molybdenum trioxide (100) covered by vanadium(110) by ML-r2SCAN+rVV10 with HSE06 band edges → electron barrier 0.3 eV
Pt(001) on La-ended La2SiO5(010) (X1 oxyorthosilicate structure) by ML-r2SCAN+rVV10 with HSE06 band edges → electron barrier 3.3 eV
Hf-terminated strontium hafnate (010) covered by magnesium(0001) by ML-r2SCAN+rVV10 with HSE06 band edges → electron barrier 1.4 eV
lanthanum oxybromide (001) covered by Pt3Sn(111) by ML-r2SCAN+rVV10 with HSE06 band edges → electron barrier 2.1 eV
strontium stannate (001) covered by titanium aluminide (101) by ML-r2SCAN+rVV10 with HSE06 band edges → electron barrier -0.3 eV
lanthanum scandate (010) covered by iron(110) by ML-r2SCAN+rVV10 with HSE06 band edges → electron barrier 2.6 eV
magnesium aluminate (001) covered by CuAu(101) by ML-r2SCAN+rVV10 with HSE06 band edges → electron barrier 3.6 eV
lanthanum aluminate (10−10) covered by iridium(001) by ML-r2SCAN+rVV10 with HSE06 band edges → electron barrier 2.6 eV
yttrium oxyfluoride (0001) covered by strontium(111) by ML-r2SCAN+rVV10 with HSE06 band edges → electron barrier 1.1 eV
zirconium silicate (100) covered by rhodium(001) by ML-r2SCAN+rVV10 with HSE06 band edges → electron barrier 2.5 eV
calcium molybdate (001) covered by copper(111) by ML-r2SCAN+rVV10 with HSE06 band edges → electron barrier 0.6 eV
tin monoxide (001) covered by tantalum(110) by ML-r2SCAN+rVV10 with HSE06 band edges → electron barrier -0.1 eV
zinc gallate (001) covered by gold(001) by ML-r2SCAN+rVV10 with HSE06 band edges → electron barrier 1.5 eV
calcium titanate (100) covered by nickel(001) by ML-r2SCAN+rVV10 with HSE06 band edges → electron barrier 0.2 eV
Ag(001) on LiTaO3(11−20) (lithium niobate structure) by ML-r2SCAN+rVV10 with HSE06 band edges → electron barrier 1.1 eV
baddeleyite-structured zirconia(111) covered by Cu3Au(111) by ML-r2SCAN+rVV10 with HSE06 band edges → electron barrier 1.5 eV